Machine-learning estimates, not calculations

At the ML-estimated r2SCAN+rVV10 level, the cubic LiZn(110)/hexagonal Tm(10-11) interface shows a work of separation of 2.02 J/m².